Machine-learning estimates, not calculations

[surrogate HSE06] wurtzite GaN, Fe_Ga-C_i complex: energy released by the reaction Fe_Ga(0) + C_i(0) → Fe_Ga–C_i(0) = 0.96 eV
[ML-predicted HSE06] HfO2 (Pca21), Mg_Hf substitution next to tungsten at a hafnium site: binding energy, neutral complex from neutral partners = 5.14 eV
[surrogate HSE06] diamond, complex of aluminum substituting for carbon and a potassium atom at an interstitial site: binding energy for Al_C(-1) + K_i(+1) → Al_C–K_i(0) = 1.25 eV
[ML-predicted HSE06] 4H-SiC, Ni_i defect adjacent to Ga substituting for Si: binding energy (positive if they attract) (Ga_Si(0) + Ni_i(+1) → Ga_Si–Ni_i(+1)) = 1.15 eV
[ML-HSE06] zinc-blende InP (F-43m), nearest-neighbour configuration of As at a site normally held by In and one Mn atom in place of a host In atom: binding energy when E_F lies at the valence band's top = -0.05 eV
[ML-predicted HSE06] zinc-blende BAs, Cd replacing a B atom beside C in place of one As atom: binding energy (positive if they attract) (C_As(-1) + Cd_B(0) → C_As–Cd_B(-1)) = 0.89 eV
[estimated HSE06] alpha-quartz SiO2 (P3221), Te at a site normally held by O and a single O vacancy on neighbouring sites: stabilization energy of the pair in Te_O(-1) + v_O(0) → Te_O–v_O(-1) = 1.49 eV
[ML-HSE06] corundum (Al2O3), complex of an In_Al substitution and La in place of one Al atom: binding energy (positive if they attract) (between neutral defects) = 0.12 eV
[surrogate HSE06] zinc-blende ZnSe (F-43m), B_Zn-N_Se complex: fixed-charge binding energy for B_Zn(+1) + N_Se(-1) → B_Zn–N_Se(0) = 0.66 eV
[ML-estimated HSE06] bixbyite In2O3, W substituting for In with the O monovacancy as its nearest neighbour: binding energy for all-neutral constituents = 0.15 eV
[ML-predicted HSE06] c-Si, complex of interstitial Cr and the N_i defect at nearest-neighbour separation: energy released by the reaction Cr_i(+1) + N_i(-1) → Cr_i–N_i(0) = 1.89 eV
[ML-estimated HSE06] HfZrO4 (Pc), Ca_Hf-La_Zr pair, an ordered alloy: association energy for Ca_Hf(0) + La_Zr(0) → Ca_Hf–La_Zr(0) = 0.67 eV